Machine-learning estimates, not calculations

Calculations on the O_As–Ag_Ga pair in gallium arsenide with ML-predicted DFT-HSE06 yield an E_bind for neutral pair from neutral constituents (positive if bound) of 2.04 eV.
With estimated DFT-HSE06, we obtain for the W_Hf–W_Hf pair in hafnium oxide (Pca21) an E_bind for W_Hf (q = -4) + W_Hf (q = -4) → (W_Hf-W_Hf) (q = -8) (positive if bound) of -0.95 eV.
With surrogate DFT-HSE06, we obtain for the Ga_P–Ca_In pair in indium phosphide an E_bind for Ca_In (q = -1) + Ga_P (q = +4) → (Ca_In-Ga_P) (q = +3) (positive if bound) of 1.58 eV.
With ML-DFT-HSE06, we obtain for a vacancy of C next to interstitial K in 4H-SiC (P63mc) an E_bind for v_C (q = -1) + K_i (q = +1) → (v_C-K_i) (q = 0) (positive if bound) of 2.07 eV.
Calculations on Zr on Ga's site next to interstitial vanadium (V, which isn't a vacancy) in zinc-blende GaP (F-43m) with estimated DFT-HSE06 yield an E_bind for Zr_Ga (q = +1) + vanadium_i (q = +1) → (Zr_Ga-vanadium_i) (q = +2) (positive if bound) of 0.03 eV.
With surrogate DFT-HSE06, we obtain for the v_O–Hf_Ti pair in anatase titanium dioxide an E_bind for EF at midgap (positive if bound) of -0.21 eV.
With estimated DFT-HSE06, we obtain for the Se_O–Al_Hf pair in HZO (Pc) (ordered alloy) an E_bind for neutral pair from neutral constituents (positive if bound) of 1.94 eV.
Calculations on the Ni_i–Ta_In pair in CuAu-type As2GaIn (ordered alloy) with ML-estimated DFT-HSE06 yield an E_bind for EF at the CBM (positive if bound) of 0.26 eV.
Calculations on a vanadium interstitial defect next to a substitutional sulfur impurity in silicon with ML-predicted DFT-HSE06 yield an E_bind for neutral pair from neutral constituents (positive if bound) of 1.65 eV.
With ML-predicted DFT-HSE06, we obtain for a vanadium interstitial defect next to a sodium interstitial defect in β-silicon nitride an E_bind for neutral pair from neutral constituents (positive if bound) of 1.88 eV.
Calculations on the Mg_Zn–Ga_Zn pair in zinc selenide with ML-predicted DFT-HSE06 yield an E_bind for EF at the VBM (positive if bound) of 0.09 eV.
Calculations on the Cu_i–Mg_Si pair in alpha-quartz silica (P3221) with ML-estimated DFT-HSE06 yield an E_bind for neutral pair from neutral constituents (positive if bound) of 7.02 eV.
With ML-estimated DFT-HSE06, we obtain for Cl on O's site next to Se on O's site in wurtzite ZnO (P63mc) an E_bind for Cl_O (q = +1) + Se_O (q = 0) → (Cl_O-Se_O) (q = +1) (positive if bound) of -0.04 eV.
With estimated DFT-HSE06, we obtain for the Cl_i–S_N pair in aluminum nitride an E_bind for EF at the CBM (positive if bound) of 0.54 eV.
With ML-DFT-HSE06, we obtain for the Be_i–Zr_In pair in bixbyite indium oxide (Ia-3) an E_bind for Zr_In (q = +1) + Be_i (q = +2) → (Zr_In-Be_i) (q = +3) (positive if bound) of -0.73 eV.
Calculations on the Be_i–O_N pair in h-boron nitride with surrogate DFT-HSE06 yield an E_bind for O_N (q = +1) + Be_i (q = +2) → (O_N-Be_i) (q = +3) (positive if bound) of -3.34 eV.
With ML-DFT-HSE06, we obtain for Ga on Al's site next to Ta on Al's site in alpha-Al2O3 (R-3c) an E_bind for Ga_Al (q = 0) + Ta_Al (q = +1) → (Ga_Al-Ta_Al) (q = +1) (positive if bound) of 0.09 eV.
With ML-DFT-HSE06, we obtain for the Sb_Ga–Ba_Ga pair in gallium nitride an E_bind for Ba_Ga (q = 0) + Sb_Ga (q = +2) → (Ba_Ga-Sb_Ga) (q = +2) (positive if bound) of 0.26 eV.
With ML-DFT-HSE06, we obtain for interstitial F next to interstitial O in β-Ga2O3 (C2/m) an E_bind for F_i (q = -1) + O_i (q = -2) → (F_i-O_i) (q = -3) (positive if bound) of 0.05 eV.
With surrogate DFT-HSE06, we obtain for the S_O–I_O pair in monoclinic zirconia (P21/c) an E_bind for Fermi level at the host's own trapped hole's level (positive if bound) of -1.33 eV.
With ML-estimated DFT-HSE06, we obtain for the Sn_Hf–B_Si pair in hafnon (hafnium silicate) an E_bind for neutral pair from neutral constituents (positive if bound) of 0.14 eV.
Calculations on the K_i–Te_O pair in tetragonal strontium titanate with surrogate DFT-HSE06 yield an E_bind for Te_O (q = +6) + K_i (q = +1) → (Te_O-K_i) (q = +7) (positive if bound) of -0.17 eV.
Calculations on the O_i–Li_Al pair in aluminum arsenide with ML-DFT-HSE06 yield an E_bind for Li_Al (q = 0) + O_i (q = 0) → (Li_Al-O_i) (q = 0) (positive if bound) of 0.79 eV.
With ML-estimated DFT-HSE06, we obtain for the Ga_Zn–Ca_Zn pair in IGZO (P2/m) (ordered alloy) an E_bind for Ca_Zn (q = 0) + Ga_Zn (q = +1) → (Ca_Zn-Ga_Zn) (q = +1) (positive if bound) of 0.06 eV.
With surrogate DFT-HSE06, we obtain for interstitial N next to interstitial Ni in wurtzite BeO (P63mc) an E_bind for N_i (q = +2) + Ni_i (q = +2) → (N_i-Ni_i) (q = +4) (positive if bound) of -2.49 eV.
Calculations on the v_Al–C_O pair in rhombohedral lanthanum aluminate with ML-predicted DFT-HSE06 yield an E_bind for EF at the VBM (positive if bound) of 2.96 eV.
With estimated DFT-HSE06, we obtain for the Y_C–Te_C pair in carbon (Fd-3m) an E_bind for Te_C (q = +2) + Y_C (q = +1) → (Te_C-Y_C) (q = +3) (positive if bound) of 1.6 eV.
With estimated DFT-HSE06, we obtain for the v_Te–Fe_Cd pair in cadmium telluride an E_bind for Fe_Cd (q = 0) + v_Te (q = +2) → (Fe_Cd-v_Te) (q = +2) (positive if bound) of 0.2 eV.
With ML-predicted DFT-HSE06, we obtain for the Li_i–P_Ge pair in germanium an E_bind for P_Ge (q = +1) + Li_i (q = +1) + 2 e⁻ → (P_Ge-Li_i) (q = 0) (positive if bound) of 0.02 eV.